These calculated values have been blurred a little, so none is exact

* monoclinic hafnium(IV) oxide, nearest-neighbor Ti_{Hf}–V_{O} pair: approximate HSE06 hybrid DFT transition level above valence band (-1/-2) 5.67 eV